Estimated by a model fitted to DFT

According to ML-r2SCAN, cobalt hopping via vacancies in SiC [F-43m] (3C, on C's site, paired with a vacancy of C, charge +2) has an energy barrier for diffusion (excluding formation) of 4.85 eV.
According to surrogate r2SCAN, the +2 state of Ge on interstitial sites in BAs [F-43m] (zinc-blende) has a migration barrier of 1.82 eV.
At the surrogate r2SCAN level, Ru atom at an interstitial site, q = +1 in SiGe, ordered as zinc blende (the real alloy is random) shows a migration barrier of 0.88 eV.
At the ML-predicted r2SCAN level, vacancy-mediated O_Te (V_Te partner) in charge state 0 in CdTe (zinc-blende) shows an activation energy for migration of 1.63 eV.
At the ML-HSE06 level, Ta in interstitial configuration, q = +1 in ZnSe (zinc-blende) shows an activation energy for migration of 1.32 eV.
At the ML-r2SCAN level, the I_O–V_O complex in charge state +1 in Y2O3 (bixbyite) shows a migration barrier of 2.92 eV.
At the estimated r2SCAN level, Se hopping via vacancies in ZnO [P63mc] (wurtzite, on O's site, paired with a vacancy of O, charge +2) shows a rate-limiting migration barrier of 1.77 eV.
According to ML-r2SCAN, interstitial Ge diffusion in YF3 [Pnma] (orthorhombic, charge 0) has a migration energy of 0.73 eV.
At the ML-estimated HSE06 level, Re_i, q = +1 in zinc-blende AlAs shows a migration barrier of 1.48 eV.
According to ML-r2SCAN, Ge_int(+2) in Y3Al5O12 (garnet) has a diffusion barrier of 0.88 eV.
According to ML-r2SCAN, Ta(i) in charge state 0 in Cu2O [Pn-3m] (cuprite) has a migration barrier of 0.74 eV.
At the ML-r2SCAN level, the He interstitial in Rh (fcc) shows a migration energy of 0.4 eV.
According to ML-predicted r2SCAN, migration of interstitial Au in InP [F-43m] (zinc-blende, charge +1) has a long-range migration barrier of 0.63 eV.
At the estimated r2SCAN level, Fe on interstitial sites carrying total charge +3 in ZnTe (zinc-blende) shows a migration barrier of 0.73 eV.
According to ML-predicted r2SCAN, the +2 state of Fe on interstitial sites in TiO2 (anatase) has a hopping barrier for long-range diffusion of 0.82 eV.
According to ML-predicted r2SCAN, Co in interstitial configuration in charge state +3 in zinc-blende ZnS has a rate-limiting migration barrier of 0.97 eV.